Formula	Theory	Remark	Work of separation per unit area [J/m2]
Pm-3m YZn(111) on P-31m SrSb2O6(10-11)	ML-r2SCAN+rVV10	this method failed a lab check	4.03
Sn(100) (I41/amd) with a LuPd(110) (Pm-3m) overlayer	ML-r2SCAN+rVV10	this method failed a lab check	1.92
KBrO3(11-20) (R3m) with a SmRh(100) (Pm-3m) overlayer	ML-r2SCAN+rVV10	this method failed a lab check	3.17
NbBO4(110) (I41/amd) with a Cu2HgGeS4(001) (I-42m) overlayer	ML-r2SCAN+rVV10	this method failed a lab check	0.39